{"formula": "SrMgSn(PO4)2", "sg": "P-1", "case": "(210) surface", "xc": "ML-r2SCAN", "ionisation energy [eV]": 6.37}
{"formula": "rhombohedral Sb (elemental antimony)", "sg": "No. 166", "case": "dilute Ba impurity", "xc": "ML-r2SCAN+rVV10", "impurity solution energy relative to its pure element [eV]": -1.11}
{"formula": "LiF (001)–Mo (110) interface", "xc": "ML-r2SCAN+rVV10", "remark": "this method failed a lab check", "separation work [J m⁻²]": 0.37}
{"formula": "melt-quenched amorphous Nb₂O₅–Ta₂O₅–TiO₂–TeO₂ (35.6 mol% Nb₂O₅, 15.9 mol% Ta₂O₅, 25.8 mol% TiO₂, 22.7 mol% TeO₂)", "xc": "ML-r2SCAN+rVV10", "remark": "a learned potential made the glass", "E_form [eV per atom]": -2.73}
{"formula": "monoclinic RhNi₂Zn", "sg": "No. 12", "xc": "ML-r2SCAN", "ω_p [eV]": 5.00}
{"formula": "CuAlO2", "sg": "P63/mmc", "case": "Cr on Cu's site, in the growth that favours it most", "xc": "ML-r2SCAN with HSE06 band edges", "remark": "further charges may be stable", "energy of defect formation with the Fermi level at the gap centre [eV]": 3.54}
{"formula": "interface of Al₀.₅Ga₀.₅N with In₀.₁₈₇₅Ga₀.₈₁₂₅N, (10−10) orientation, at the in-plane lattice constant of Al₀.₅₄Ga₀.₄₆N", "xc": "ML-HSE06 with spin–orbit coupling", "remark": "this method failed a lab check", "valence band step from In₀.₁₈₇₅Ga₀.₈₁₂₅N to Al₀.₅Ga₀.₅N [eV]": -0.68}
{"formula": "Mo (110) (Im-3m)/YF₃ (010) (Pnma) stack", "xc": "ML-r2SCAN+rVV10 with HSE06 band edges", "remark": "this method failed a lab check", "Schottky barrier Φ_n [eV]": 3.40}
{"formula": "Nb₂Se (100) (C2/m) on ThO₂ (111) (Fm-3m)", "xc": "ML-r2SCAN+rVV10", "remark": "this method failed a lab check", "ideal work of separation (W_sep) [J m⁻²]": 0.94}
{"formula": "melt-quenched amorphous SiO₂–SrO–Ta₂O₅ (58.4 mol% SiO₂, 33.5 mol% SrO, 8.1 mol% Ta₂O₅)", "xc": "ML-HSE06", "remark": "a learned potential made the glass", "predicted band gap including tail states [eV]": 5.25}
{"formula": "orthorhombic Y₅C₃As", "sg": "No. 72", "xc": "ML-r2SCAN", "remark": "without LO-TO splitting", "highest phonon wavenumber at q = 0 (without LO–TO splitting) [cm^-1]": 602}
{"formula": "monoclinic Hf₄Zr₃Ni₄Pd₂", "sg": "No. 12", "xc": "ML-r2SCAN", "ω_p [eV]": 2.53}
{"formula": "melt-quenched amorphous Si₄Sb₁₅Te₆₄Se₁₇ (at.%)", "xc": "ML-r2SCAN+rVV10", "remark": "a learned potential made the glass", "mass density ρ_m [g cm⁻³]": 5.47}
{"formula": "amorphous Si57Hf38Zr5 oxide", "xc": "ML-r2SCAN with HSE06's shift", "remark": "a learned potential made the glass; this method failed a lab check", "predicted Tauc-plot optical bandgap [eV]": 5.95}
{"formula": "hexagonal CuVS₂", "sg": "No. 194", "xc": "ML-r2SCAN", "K_0 [GPa]": 88}
{"formula": "ZrSi₂ (001) (Cmcm) on BaMgF₄ (010) (Cmc2₁)", "xc": "ML-r2SCAN+rVV10", "remark": "this method failed a lab check", "ideal work of separation (W_sep) [J m⁻²]": 0.49}